Surrogate-model predictions for materials that may not exist (not calculations):

1. trigonal Ca2MgSb2 (space group No. 164): ML-r2SCAN+rVV10 Young's modulus 53 GPa
2. trigonal Al4Au7Hf3Pt2Rh6Ru3 (space group No. 143): ML-r²SCAN Young's modulus 189 GPa